formula; symmetry; theory; Debye temperature TD [K]
Hf3Mn3Be6As7; R-3m; ML-r2SCAN meta-GGA; 399
La2Pm6Zn; I-4m2; ML-r2SCAN meta-GGA; 164
Sn3Pt2IrY3; I4/mmm, #139; ML-r2SCAN meta-GGA; 271
BiAlZr6Na; P4/nmm, #129; ML-r2SCAN meta-GGA; 264
Pt4Pd2Sn; C2/m, #12; ML-r2SCAN meta-GGA; 245
GaPd6Si2; P-62m, #189; ML-r2SCAN meta-GGA; 303
Pd3CuTi3Pr; R-3m, #166; ML-r2SCAN meta-GGA; 272
FePrLaN2; Pnma, #62; ML-r2SCAN meta-GGA; 379
PdBi2Li4; I-42d, #122; ML-r²SCAN+rVV10; 202
CrTaSe4; C2/m; ML-r²SCAN+rVV10; 215
Fe4O11N2; P-1, #2; ML-r²SCAN+U; 465
C8H14N2O9Ba; C2/c, #15; ML-r²SCAN+rVV10; 362
AlPtSr6; I4/mmm, #139; ML-r2SCAN meta-GGA; 166
Pd6Tl2Y2Li2O15; P4/nmm, #129; ML-r2SCAN meta-GGA; 373
EuCu3Mn4Te12; Im-3; ML-r²SCAN+U; 195
MoIrPdGa; I-4m2; ML-r2SCAN meta-GGA; 346
TiIr2Au; P4/mmm; ML-r2SCAN meta-GGA; 365
PdRuHfMg; F-43m, #216; ML-r2SCAN meta-GGA; 347
C10H8NbN2O6V2; P-1, #2; ML-r²SCAN+rVV10; 330
Li18Si3Au6Se3O32; P4/nmm, #129; ML-r2SCAN meta-GGA; 413
Hf2P17; R-3m, #166; ML-r2SCAN meta-GGA; 392
V2Al2O7; Fd-3m, #227; ML-r²SCAN+U; 824
La8SiSnBi2Te4; I-4m2, #119; ML-r²SCAN+rVV10; 219
SrZn2Sb2; Pnma; ML-r²SCAN+rVV10; 223
ZnFe2Pt; P4/mmm, #123; ML-r2SCAN meta-GGA; 332
AcK2F5; Cmcm, #63; ML-r2SCAN meta-GGA; 227
PtIr2Sc3YLa2; Amm2, #38; ML-r2SCAN meta-GGA; 189
Zn2Pd3NiZr2; P3m1, #156; ML-r2SCAN meta-GGA; 286
RuAlGeC; P4/nmm, #129; ML-r2SCAN meta-GGA; 492
Ag2Ba3Ge2; C2/m, #12; ML-r2SCAN meta-GGA; 164
Cu4Ba6Ge3Sb4O22; P-3m1, #164; ML-r2SCAN meta-GGA; 331
La4SiBiSe2; P2/m, #10; ML-r²SCAN+rVV10; 251